Within ML-r2SCAN, IrCoSb₆(010) (No. 12) is found to have a workfunction of 4.64 eV.